Machine-learning estimates, not calculations

Formula	Theory	Remark	Work of separation [J/m²]
Pnma TiB(001) on I-42m Cu2CdGeTe4(110)	ML-r2SCAN+rVV10	this method failed a lab check: work of separation	2.74
Al (111) on a ScPO4 (100) (zircon type) substrate	ML-r2SCAN+rVV10	this method failed a lab check: a work of adhesion's change between two substrates	0.49
Cu (100)/Zr2Ni (101)	ML-r2SCAN+rVV10	-	3.39
Pt (001) on a Si-ended Mo3Si (110) (A15 type) substrate	ML-r2SCAN+rVV10	this method has passed no lab check, and failed one on pairs that react	4.73
MoO3 (100)/SrTe (100)	ML-r2SCAN+rVV10	-	0.55
LaB6 (111)/SrCO3 (001)	ML-r2SCAN+rVV10	this method failed a lab check: work of separation	0.85
KO (111)/BaSiO3 (001)	ML-r2SCAN+rVV10	-	0.46
In (110)/Hf2Ge (211)	ML-r2SCAN+rVV10	-	2.15
C2/m Nb2Se(001) on Pm-3m CoAl(110)	ML-r2SCAN+rVV10	-	1.79
Al (111) on a TiN (001) (rock salt type) substrate	ML-r2SCAN+rVV10	this method has passed no lab check, and failed one on pairs that react	1.32
tetragonal MoO2 (001)/Mo3Ga (100)	ML-r2SCAN+rVV10	-	3.37
Cs2O (0001)/AlN (0001)A	ML-r2SCAN+rVV10	-	0.64